Predictions of a model fitted to DFT for materials that may not exist (not first-principles results):

| formula | symmetry | method | θ_D [K] |
|---|---|---|---|
| hexagonal YTi₄C₂Se | P6̄m2 | ML-r2SCAN meta-GGA | 552 |
| rhombohedral Y₃N₂F₃ | R3̄m | ML-r2SCAN meta-GGA | 481 |